Rough figures, taken from calculations and perturbed at random

approximate DFT-HSE06 gives a Sc(Hf)-Sc(Hf) pair in polar orthorhombic hafnium oxide in Pca21, #29 a pair binding energy for EF at the CBM (positive if bound) of -0.48 eV.
approximate DFT-HSE06 predicts that a Cl(C)-V(Si) pair in 4H-silicon carbide (remark: v_Si can rearrange into a lower defect) has a pair binding energy for (Cl(C)-V(Si))^{•} formed from Cl(C)^{••} + V(Si)′ (positive if bound) of 5.77 eV.